Machine-learning estimates, not calculations

Crystal & Space group & System & Functional & Result \\
\hline
monoclinic ZrO$_2$ & P2$_1$/c, No. 14 & Ba replacing Zr neighboring Ga replacing Zr & ML-estimated HSE06 & binding energy (positive if they attract) (between neutral defects) 1.72 eV \\
wurtzite AlN & P63mc & Mn on Al's site next to interstitial H & surrogate HSE06 & binding energy (positive if they attract) (between neutral defects) 3.09 eV \\
beta-Si$_3$N$_4$ & - & Li replacing Si neighboring a Si antisite on the N site & ML-estimated HSE06 & binding energy (positive if they attract) (Fermi level at the conduction band's bottom) -0.65 eV \\
2H-MoS$_2$ & P6$_3$/mmc, No. 194 & B replacing Mo neighboring Nb replacing Mo & estimated HSE06 & binding energy (positive if they attract) (between neutral defects) 0.33 eV \\
HfO$_2$ & Pca2$_1$, No. 29 & interstitial Cu neighboring interstitial K & ML-HSE06 & binding energy (positive if they attract) (Cu_i(-1) + K_i(+1) → Cu_i–K_i(0)) 0.57 eV \\
InGaZnO$_4$ & P2/m, No. 10 & La replacing Zn neighboring the In vacancy, chemically ordered alloy & ML-estimated HSE06 & binding energy (positive if they attract) (La_Zn(+1) + v_In(-3) → La_Zn–v_In(-2)) 1.34 eV \\
α-quartz SiO$_2$ & P3$_2$21, No. 154 & C replacing O neighboring Sr replacing Si & surrogate HSE06 & binding energy (positive if they attract) (C_O(+1) + Sr_Si(0) → C_O–Sr_Si(+1)) 7.05 eV \\
bixbyite In2O3 & Ia-3 & La on In's site next to S on O's site & ML-predicted HSE06 & binding energy (positive if they attract) (between neutral defects) -0.12 eV \\
monoclinic Ga$_2$O$_3$ & - & Al replacing Ga neighboring a Ga antisite on the O site & ML-predicted HSE06 & binding energy (positive if they attract) (Al_Ga(0) + Ga_O(+3) → Al_Ga–Ga_O(+3)) 0.13 eV \\
diamond cubic Si & Fd-3m, No. 227 & substitutional Se neighboring interstitial H & ML-predicted HSE06 & binding energy (positive if they attract) (Fermi level at the valence band's top) 0.33 eV \\
wurtzite ZnO & - & S replacing O neighboring interstitial Cr & ML-estimated HSE06 & binding energy (positive if they attract) (S_O(0) + Cr_i(+1) → S_O–Cr_i(+1)) 0.09 eV \\
diamond (C) & - & substitutional S neighboring interstitial Li & ML-HSE06 & binding energy (positive if they attract) (Fermi level at mid-gap) 0.67 eV \\